All values below are estimates from a machine-learned model of what the named method would give, not calculations or measurements. Some random noise has been added.

Based on estimated r2SCAN, the interface segregation energy (referenced to the dopant inside the semiconductor, negative if the best interface site attracts it) for the B_Si substitutional defect at the interface of Si(001) with an overlayer of YAs (rock salt) (remark: an idealized interface) is estimated at -0.76 eV.
In the case of Cd(0001) in contact with B-ended aluminium diboride-type HfB2(0001) across an interface containing a sheet density of 3.9e14 Cl atoms per cm² (remark: this method has passed no lab check, and failed one on pairs that react), the relaxed work of adhesion from estimated r2SCAN+rVV10 is 1.6 J/m².
Note on the Bi2P2V complex in germanium: total binding energy (energy released on assembling the neutral cluster from isolated neutral defects) with estimated HSE06 is 6.3 eV.
Our estimated r2SCAN+rVV10 estimate of the relaxed adhesion energy (work per area to split the interface, minimized over which surface keeps the impurity) for an interface holding B at an areal density of 8.3 nm^-2 between W(110) and rock salt-type TaN(001) (remark: this method has passed no lab check, and failed one on pairs that react) is 3.9 J/m².
Checked the estimated HSE06 binding energy (energy released when two neutral defects form a neutral pair) for the nearest-neighbour configuration of Ba substituting for Ge and vanadium at a site normally held by Ge in germanium and got 2.51 eV.
The estimated r2SCAN+rVV10 functional places the film-substrate work of separation (including relaxation, with the impurity remaining on the surface where it is more stable) for an overlayer of Ta(110) on ZrO2(101) (tetragonal zirconia structure) with 5.9 B atoms per square nanometre at the buried interface (remark: this method failed a lab check: a work of adhesion's change between two substrates) at about 2.68 J/m2.
The entry for silicon containing interstitial vanadium attached to a vacancy whose nearest neighbours include four P (remark: all defects neutral) records the estimated HSE06 stepwise interstitial binding energy as 2.2 eV.
Method: estimated HSE06; property: total binding energy; structure: a cluster of one Zn and one Bi substituted next to a vacancy in germanium (remark: all defects neutral); value: about 3.3 eV.
Method: estimated r2SCAN; property: work of separation after relaxation; structure: an interface holding 6.1e14 H atoms per square centimetre between Cd(0001) and SnO(001) (litharge structure) (remark: not checked against measurements); value: 0.1 J/m2.
For the binding energy of Sb at a site normally held by As as a nearest neighbour of an empty Ga lattice site in GaAs (remark: all defects neutral), estimated HSE06 yields 0.52 eV.
Q: What is the estimated HSE06 pair binding energy (energy of the isolated neutral defects minus that of the neutral pair) for a single Ge atom replacing B next to O at a site normally held by N in BN (F-43m)? A: 1.12 eV.
For C at a site normally held by Si at the TaS2 (relaxed from COD 9007815)/Si(001) interface (remark: an idealized interface), estimated r2SCAN gives the segregation energy (negative when the best interface site is more stable than a site inside the semiconductor) as -0.73 eV.
Within estimated HSE06, the neutral-state binding energy for InGaAs2 containing a single Se atom replacing As and substitutional P on the Ga site as nearest neighbours comes to 0.6 eV.
When Te occupying one O site as a nearest neighbour of the Te-on-O substitution in crystalline InGaZnO4, with Ga and Zn ordered in rows is treated with estimated HSE06, the neutral binding energy (referenced to the two isolated neutral defects, positive if pairing is favoured) is about 0.00 eV.
